Values estimated by a neural network for known or invented materials (not simulated directly)

ML-r2SCAN+rVV10 run on tantalum nitride (110)–zirconium nitride chloride monolayer interface finished: unrelaxed work of separation W_sep = 1.6 J m⁻²